At the ML-DFT (r2SCAN) level, the Ti₃Mn/HfO₂ interface (remark: a learned potential made the glass) shows a rigid work of separation of 3.86 J/m^2.
At the ML-DFT (r2SCAN) level, the Pd₃Cr/ZrO₂ interface, interfacial oxygen 4.5 nm⁻² (remark: a learned potential made the glass) shows a rigid work of separation of 2.64 J/m^2.
At the ML-DFT (r2SCAN) level, the Sb₃Sc/HfSiO₄ interface (remark: a learned potential made the glass) shows a rigid work of separation of 1.02 J/m^2.
According to ML-DFT (r2SCAN), the MnSi₃/SiO₂ interface (remark: a learned potential made the glass) has a rigid work of separation of 0.46 J/m^2.
At the ML-DFT (r2SCAN) level, Re3Y on amorphous SiO2 (remark: a learned potential made the glass) shows a rigid work of separation of 2.32 J/m^2.
According to ML-DFT (r2SCAN), Hf3Si on amorphous ZrO2 (remark: a learned potential made the glass) has a rigid work of separation of 3.91 J/m^2.
According to ML-DFT (r2SCAN), the BiZn/ZrO₂ interface, interfacial oxygen 2 nm⁻² (remark: a learned potential made the glass) has a rigid work of separation of 1.59 J/m^2.
According to ML-DFT (r2SCAN), the Rh₃Si/ZrO₂ interface (remark: a learned potential made the glass) has a rigid work of separation of 1.59 J/m^2.
According to ML-DFT (r2SCAN), crystalline Hf3ZrN4 on amorphous HfSiO4 (remark: a learned potential made the glass) has a rigid work of separation of 0.92 J/m^2.
At the ML-DFT (r2SCAN) level, crystalline MoAuN2 on amorphous ZrO2 (remark: a learned potential made the glass) shows a rigid work of separation of 1.84 J/m^2.
According to ML-DFT (r2SCAN), the crystalline WHfN₂/Al₂O₃ interface (remark: a learned potential made the glass) has a rigid work of separation of 1.22 J/m^2.
According to ML-DFT (r2SCAN), La3Zr on amorphous ZrO2 (remark: a learned potential made the glass) has a rigid work of separation of 3.82 J/m^2.
According to ML-DFT (r2SCAN), the MoTa/HfO₂ interface, interfacial oxygen 7 nm⁻² (remark: a learned potential made the glass) has a rigid work of separation of 3.00 J/m^2.
At the ML-DFT (r2SCAN) level, the NiZr/Al₂O₃ interface (remark: a learned potential made the glass) shows a rigid work of separation of 2.96 J/m^2.
According to ML-DFT (r2SCAN), crystalline BiTi on amorphous HfO2 with 4.5 O/nm² between them (remark: a learned potential made the glass) has a rigid work of separation of 2.93 J/m^2.
At the ML-DFT (r2SCAN) level, the crystalline SbNb/HfO₂ interface (remark: a learned potential made the glass) shows a rigid work of separation of 0.72 J/m^2.